Fr6CoH3Rh2O12 (C2/m, monoclinic) / ML-DFT (r2SCAN) / formation energy with SOC -1.19 eV per atom